Surrogate-model predictions

Task: estimate the estimated HSE06 result for the (Be_Al + Cl_i) complex in AlN (remark: shallow levels aren't counted).
Answer: charge-state transition level (+/0) referenced to the VBM 0.49 eV

Q: What does ML-HSE06 give for the (Ge_W + Ge_W) complex in 2H-WSe2 (space group P6_3/mmc, no. 194)?
A: The complex binding energy (Ge_W× + Ge_W× -> (Ge_W-Ge_W)×, energy cost of separating the pair) is -0.05 eV.

Task: estimate the ML-estimated HSE06 result for the (Li_Hf + Zr_Hf) complex in baddeleyite-type HfO2 (remark: shallow levels aren't counted).
Answer: charge-state transition level (-/3-) under the CBM 3.96 eV

Q: What does surrogate HSE06 give for the (Se_O + Zn_Mg) complex in MgO?
A: The complex binding energy (Se_O• + Zn_Mg• -> (Se_O-Zn_Mg)••, energy cost of separating the pair) is 0.68 eV.

Task: estimate the estimated HSE06 result for the (S_O + Se_O) complex in sinoite (Si2N2O).
Answer: complex binding energy (S_O× + Se_O′′ -> (S_O-Se_O)′′, energy cost of separating the pair) 0.54 eV

Task: estimate the estimated HSE06 result for Be on Si's site next to interstitial Ni in diamond cubic Si (space group Fd-3m).
Answer: complex binding energy (Be_Si′′ + Ni_i× + 2 h⁺ -> (Be_Si-Ni_i)×, energy cost of separating the pair) 1.15 eV

Task: estimate the ML-predicted HSE06 result for the (Ti_Ge + Ti_Ge) complex in hexagonal GeO2.
Answer: complex binding energy (Ti_Ge× + Ti_Ge× -> (Ti_Ge-Ti_Ge)×, energy cost of separating the pair) 0.04 eV

Task: estimate the estimated HSE06 result for Co on C's site next to Ti on C's site in 4H-SiC (space group P63mc) (remark: shallow levels aren't counted).
Answer: charge-state transition level (+/0) referenced to the VBM 1.43 eV

Q: What does estimated HSE06 give for the (As_Si + In_Si) complex in beta-Si3N4 (space group P6_3/m, no. 176)?
A: The complex binding energy (neutral defects, energy cost of separating the pair) is 4.28 eV.

Task: estimate the ML-r2SCAN result for cobalt hopping between interstitial positions in rhombohedral LiTaO3 (space group R3c, no. 161) (triply positive).
Answer: migration barrier 2.5 eV

Q: What does ML-estimated r2SCAN give for diffusion of the Ga_Al-V_Al complex in Al?
A: The migration barrier is 0.85 eV.

Q: What does surrogate HSE06 give for the (C_O + Mo_La) complex in A-La2O3?
A: The complex binding energy (C_O′′ + Mo_La′′ -> (C_O-Mo_La)′′′′, energy cost of separating the pair) is 0.56 eV.

Q: What does ML-estimated HSE06 give for the (As_Si + Li_i) complex in α-quartz SiO2 (space group P3_221, no. 154)?
A: The complex binding energy (As_Si× + Li_i• -> (As_Si-Li_i)•, energy cost of separating the pair) is 0.31 eV.

Task: estimate the ML-predicted HSE06 result for the (Sr_Zr + W_Zr) complex in monoclinic ZrO2 (remark: shallow levels aren't counted).
Answer: charge-state transition level (2-/3-) referenced to the VBM 5.2 eV

Q: What does ML-predicted HSE06 give for the (Be_In + La_In) complex in InP?
A: The complex binding energy (neutral defects, energy cost of separating the pair) is 0.2 eV.

Task: estimate the ML-predicted HSE06 result for La on Zn's site next to Mo on Zn's site in wurtzite ZnO (space group P63mc) (remark: shallow levels aren't counted).
Answer: charge-state transition level (3+/2+) referenced to the VBM 1.41 eV

Task: estimate the ML-HSE06 result for the complex formed by a hafnium atom occupying an indium lattice site and vanadium at an interstitial site in cubic In2O3 (remark: shallow levels aren't counted).
Answer: charge-state transition level (3+/2+) referenced to the VBM 1.98 eV

Task: estimate the ML-estimated HSE06 result for the (Ga_Ti + Te_O) complex in rutile TiO2 (space group P4_2/mnm, no. 136).
Answer: complex binding energy (Ga_Ti′ + Te_O•••••• -> (Ga_Ti-Te_O)•••••, energy cost of separating the pair) 1 eV

Q: What does ML-predicted HSE06 give for Be on Ga's site next to interstitial K in β-Ga2O3 (space group C2/m)?
A: The complex binding energy (EF = Ev + Eg/2, energy cost of separating the pair) is 1.05 eV.

Q: What does ML-predicted HSE06 give for the (Ca_Zn + Fe_i) complex in ZnSe?
A: The complex binding energy (Ca_Zn× + Fe_i× -> (Ca_Zn-Fe_i)×, energy cost of separating the pair) is 0.15 eV.

Task: estimate the estimated HSE06 result for the (Ag_B + H_i) complex in zinc-blende BN.
Answer: complex binding energy (Ag_B′ + H_i• -> (Ag_B-H_i)×, energy cost of separating the pair) 2.49 eV

Task: estimate the estimated HSE06 result for Cl on As's site next to interstitial Be in zinc-blende GaAs (space group F-43m).
Answer: complex binding energy (Cl_As× + Be_i•• -> (Cl_As-Be_i)••, energy cost of separating the pair) 0.74 eV

Task: estimate the ML-r2SCAN result for Re migration by the vacancy mechanism in ZrN (space group Fm-3m) (rock-salt, on N's site, paired with a vacancy of N).
Answer: migration barrier 3.99 eV

Task: estimate the ML-predicted HSE06 result for the (Ca_La + Sc_Al) complex in rhombohedral LaAlO3 (remark: shallow levels aren't counted).
Answer: charge-state transition level (+/-) referenced to the VBM 0.39 eV

Q: What does surrogate r2SCAN give for diffusion of the As_Ti-V_Ti complex in C54 TiSi2 (space group Fddd, no. 70)?
A: The migration barrier is 3.64 eV.

Task: estimate the ML-predicted HSE06 result for the (Lu_In + Sr_Ga) complex in InGaZnO4 (space group P2/m, no. 10) (an ordered alloy).
Answer: complex binding energy (Lu_In× + Sr_Ga× -> (Lu_In-Sr_Ga)×, energy cost of separating the pair) 0.09 eV

Task: estimate the estimated r2SCAN result for diffusion of the Pd_N-V_N complex in WC-type TaN (space group P-6m2, no. 187).
Answer: migration barrier 4.8 eV

Task: estimate the ML-HSE06 result for the (La_Hf + P_Hf) complex in HfSiO4 (space group I4_1/amd, no. 141).
Answer: complex binding energy (neutral defects, energy cost of separating the pair) 5.07 eV

Q: What does surrogate HSE06 give for the (Ta_Sn + V_Sn) complex in romarchite (SnO)?
A: The complex binding energy (n-type limit, EF = Ec, energy cost of separating the pair) is 0.69 eV.

Task: estimate the surrogate HSE06 result for the (Te_F + K_i) complex in alpha-CaF2.
Answer: complex binding energy (neutral defects, energy cost of separating the pair) 5.73 eV

Q: What does ML-predicted HSE06 give for Ta on Zn's site next to interstitial Be in ZnTe (space group F-43m) (remark: shallow levels aren't counted)?
A: The charge-state transition level (3+/2+) referenced to the VBM is 0.84 eV.

Task: estimate the surrogate HSE06 result for Sr on Hf's site next to W on Hf's site in HfZrO4 (space group Pc) (an ordered alloy) (remark: shallow levels aren't counted).
Answer: charge-state transition level (5-/6-) referenced to the VBM 5.55 eV